# ML estimates for known or invented materials

## RbH17C21N2O7 (P21)
ML-r²SCAN+rVV10 results
single-crystal elastic constant C12: 10 GPa